# Estimates from a network trained on simulations for materials that may not exist (not calculations)

1. NiBeAlSi₂S₇ in P6₁: ML-r2SCAN rigidity modulus 28.4 GPa